Rough figures, taken from calculations and perturbed at random

At the approximate HSE06 level, Zn occupying one In site and the Se-on-P substitution side by side in zinc-blende InP shows a reaction energy gain for Se_P(+1) + Zn_In(-1) → Se_P–Zn_In(0) of 0.23 eV. According to approximate HSE06, a complex of an In_Ga substitution and scandium at a gallium site in wurtzite GaN (P63mc) has a complex binding energy for total charge 0 of -0.08 eV. According to approximate HSE06, a Li_i interstitial beside zirconium on the silicon site in α-quartz SiO2 (remark: the host may rearrange around Zr_Si–Li_i(-1); the host may rearrange around Li_i(-1)) has a binding energy with the Fermi level at the conduction band's bottom of 1.44 eV. At the approximate HSE06 level, the Cl_S-Re_W complex in bulk 2H-WS2 (remark: the donor level of Re_W is probably too deep) shows a binding energy for all-neutral constituents of 0.41 eV. At the approximate HSE06 level, the S_Si-Zn_Si complex in silicon shows a binding energy (Fermi level at the conduction band's bottom) of 1.73 eV. According to approximate HSE06, Sn on Hf's site next to interstitial Li in m-HfO2 has a pair binding energy (Sn_Hf(0) + Li_i(+1) → Sn_Hf–Li_i(+1)) of 0.16 eV. At the approximate HSE06 level, a Sc_Al substitution next to a N_i interstitial in wurtzite AlN shows a binding energy for E_F pinned at the valence band's top of -0.14 eV. At the approximate HSE06 level, substitutional F on the O site as a nearest neighbour of a vacancy on the O sublattice in monoclinic ZrO2 (P21/c) shows a binding energy of the pair in charge state +1 of -0.02 eV. According to approximate HSE06, a single O atom replacing C adjacent to a vacancy on the C sublattice in 4H-SiC has a E_B (neutral) of 2.66 eV. At the approximate HSE06 level, a Ca atom occupying a La site next to a missing O atom in rhombohedral perovskite LaAlO3 shows a complex binding energy with E_F at mid-gap of 0.58 eV. At the approximate HSE06 level, a nearest-neighbor pair of P replacing a Se atom and an O_Se substitution in 2H-WSe2 (P63/mmc) shows a binding energy (positive if they attract) (between neutral defects) of -0.07 eV. At the approximate HSE06 level, the As_Ge-F_i pair in germanium shows a E_B (neutral) of 1.21 eV. According to approximate HSE06, an empty O lattice site directly beside Al on the Ti sublattice in anatase TiO2 has a stabilization energy of the pair in Al_Ti(0) + v_O(+2) → Al_Ti–v_O(+2) of 0.03 eV. According to approximate HSE06, the Mg-on-Ga substitution in the first coordination shell of substitutional Ge on the Ga site in beta-Ga2O3 has an energy gain upon Ge_Ga(+1) + Mg_Ga(0) → Ge_Ga–Mg_Ga(+1) of 0.03 eV. According to approximate HSE06, the B_N-V_N pair in h-BN (P63/mmc) has a binding energy (positive if they attract) (B_N(0) + v_N(0) → B_N–v_N(0)) of 1.93 eV. At the approximate HSE06 level, the N_O-N_O complex in wurtzite ZnO shows a fixed-charge binding energy for N_O(-1) + N_O(0) → N_O–N_O(-1) of 0.75 eV. According to approximate HSE06, Si substituting for C paired with a H interstitial in diamond (C) has a binding energy (positive if they attract) (Fermi level at the conduction band's bottom) of 0.2 eV. According to approximate HSE06, a complex of a Mg_Hf substitution and a missing oxygen atom in HfZrO4 (Pc) (an ordered alloy) has a binding energy (positive if they attract) (Fermi level at the conduction band's bottom) of -0.68 eV. According to approximate HSE06, the Cl_O-Na_Cu complex in cuprite Cu2O has a binding energy in the neutral charge state of -0.07 eV.